Machine-learning estimates, not calculations

Within ML-estimated r²SCAN+rVV10, P6/mmm NdGa2(0001) on Pm-3m ZrIr3(111) is found to have a work of separation of 3.75 J/m^2. Y2BiO2(001) grown on KTaO3(100) was studied in ML-estimated r²SCAN+rVV10 (remark: this method failed a lab check: work of separation), where its work of separation equals 1.13 J/m^2. ZnAs2(100) grown on NaInSe2(10-14) was studied in ML-estimated r²SCAN+rVV10, where its work of separation equals 0.4 J/m^2. the Ga(010)–anatase-type TiO2(001) interface was studied in ML-estimated r²SCAN+rVV10 (remark: this method failed a lab check: a work of adhesion's change between two substrates), where its work of separation equals 0.7 J/m^2. Within ML-estimated r²SCAN+rVV10, Co2MnSn(100) grown on PdTe(0001) is found to have a work of separation of 3.06 J/m^2. SrHfO3(010) grown on AlNbO4(001) was studied in ML-estimated r²SCAN+rVV10, where its work of separation equals 1.48 J/m^2. NdSe(100) grown on BaSnO3(100) was studied in ML-estimated r²SCAN+rVV10 (remark: this method failed a lab check: work of separation), where its work of separation equals 2.82 J/m^2. Pnma NiSi(001) on Pm-3m YZn(111) was studied in ML-estimated r²SCAN+rVV10, where its work of separation equals 2.82 J/m^2. I4/mcm Cr5B3(112) on Pna21 ZnSiN2(100) was studied in ML-estimated r²SCAN+rVV10 (remark: this method failed a lab check: work of separation), where its work of separation equals 2.78 J/m^2. Within ML-estimated r²SCAN+rVV10, La4Ti3O12(0001) grown on Na3Sb(10-10) is found to have a work of separation of 1.18 J/m^2. cubic CsPbBr3(100) grown on SrBi2O4(100) was studied in ML-estimated r²SCAN+rVV10, where its work of separation equals 0.3 J/m^2. Mg(0001) on SrF2(111) (fluorite structure) was studied in ML-estimated r²SCAN+rVV10 (remark: this method failed a lab check: a work of adhesion's change between two substrates), where its work of separation equals 0.31 J/m^2.